Machine-learning estimates, not calculations

ML-estimated r2SCAN+rVV10 gives Pm-3m NbIr3(110) on P4/mmm MnAl(201) an ideal work of separation of 5.11 J/m². ML-estimated r2SCAN+rVV10 gives a tetragonal Ta2B(001)/cubic TiN(100) stack an ideal work of separation of 3.87 J/m². ML-estimated r2SCAN+rVV10 predicts that an orthorhombic Ag3Sn(100)/cubic Cr(110) stack has an ideal work of separation of 2.89 J/m². ML-estimated r2SCAN+rVV10 gives P6/mmm AlB2(0001) on P-3m1 Ba3MgNb2O9(0001) (remark: this method failed a lab check: work of separation) an ideal work of separation of 1.53 J/m². ML-estimated r2SCAN+rVV10 predicts that an orthorhombic Cu3Al(100)/tetragonal MoSi2(101) stack has an ideal work of separation of 3.19 J/m². ML-estimated r2SCAN+rVV10 gives P21/m Ir4Si5(100) on F-43m ZnSe(110) (remark: this method failed a lab check: work of separation) an ideal work of separation of 0.72 J/m². ML-estimated r2SCAN+rVV10 predicts that a monoclinic TaSe3(001)/cubic LaH2(110) stack has an ideal work of separation of 1.69 J/m². ML-estimated r2SCAN+rVV10 gives P63mc BeO(11-20) on Fm-3m Li3Sb(110) an ideal work of separation of 0.5 J/m². ML-estimated r2SCAN+rVV10 gives a cubic Ti3AlN(100)/tetragonal Ba2ZrS4(001) stack (remark: this method failed a lab check: work of separation) an ideal work of separation of 1.33 J/m². ML-estimated r2SCAN+rVV10 predicts that I4/mmm Ca4As2O(001) on P42/mnm MgTa2O6(100) has an ideal work of separation of 1.15 J/m². ML-estimated r2SCAN+rVV10 gives a hexagonal Ti5Si3(0001)/tetragonal NbGa3(101) stack an ideal work of separation of 3.41 J/m². ML-estimated r2SCAN+rVV10 predicts that a cubic ScB12(100)/tetragonal BaO2(001) stack (remark: this method failed a lab check: work of separation) has an ideal work of separation of 4.34 J/m².